{"formula": "monoclinic gallium niobium telluride GaNb₂Te₄", "sg": "C2/m", "xc": "ML-r²SCAN+rVV10", "estimated electronic band gap [eV]": 0.00}